Estimated by a model fitted to DFT

Task: estimate the estimated DFT (r2SCAN) result for boron interstitial migration in GeO<sub>2</sub> (P3<sub>1</sub>21, #152) (α-quartz, q = +3).
Answer: migration barrier 0.79 eV

Q: What does estimated hybrid DFT (HSE06) give for the Be<sub>C</sub>-B<sub>Si</sub> complex in 4H-SiC (remark: shallow levels aren't counted)?
A: The (1-/2-) double acceptor level above the valence band is 1.9 eV.

Task: estimate the estimated DFT (r2SCAN) result for lutetium interstitial migration in YF<sub>3</sub> (Pnma, #62) (orthorhombic, q = +1).
Answer: migration barrier 1.27 eV

Task: estimate the surrogate DFT (r2SCAN) result for diffusion of the F<sub>Ni</sub>-Vac<sub>Ni</sub> complex in Ni (Fm-3m, #225) (fcc).
Answer: migration barrier 0.98 eV

Q: What does ML-estimated hybrid DFT (HSE06) give for the P<sub>Mg</sub>-Ga<sub>Mg</sub> complex in rock salt MgO?
A: The pair binding energy for (Ga<sub>Mg</sub>-P<sub>Mg</sub>)′ from Ga<sub>Mg</sub><sup>×</sup> + P<sub>Mg</sub>′ (> 0 is attractive) is 1.57 eV.

Q: What does ML-hybrid DFT (HSE06) give for the Zn<sub>Al</sub>-Be<sub>Al</sub> complex in corundum (Al<sub>2</sub>O<sub>3</sub>)?
A: The pair binding energy for (Be<sub>Al</sub>-Zn<sub>Al</sub>)<sup>••</sup> from Be<sub>Al</sub><sup>•</sup> + Zn<sub>Al</sub><sup>•</sup> (> 0 is attractive) is 0.13 eV.

Q: What does estimated hybrid DFT (HSE06) give for the Sr<sub>Hf</sub>-Cd<sub>Hf</sub> complex in monoclinic HfO<sub>2</sub> (remark: shallow levels aren't counted)?
A: The (2-/4-) transition level above the valence band is 2.13 eV.

Task: estimate the surrogate hybrid DFT (HSE06) result for the Te<sub>Ge</sub>-La<sub>Ge</sub> complex in diamond-cubic Ge (Fd-3m, #227).
Answer: pair binding energy for (La<sub>Ge</sub>-Te<sub>Ge</sub>)<sup>•</sup> from La<sub>Ge</sub>′ + Te<sub>Ge</sub><sup>••</sup> (> 0 is attractive) 1.02 eV